Surrogate-model predictions

4H-SiC in P63mc, Fe on Si's site next to Li on C's site by ML-predicted HSE06 (remark: shallow levels aren't counted) => (0/−) CTL above the VBM 1.42 eV
monoclinic HfO2 in P21/c, Se on O's site next to interstitial O by ML-HSE06 (remark: shallow levels aren't counted) => (0/2−) CTL above the VBM 3.05 eV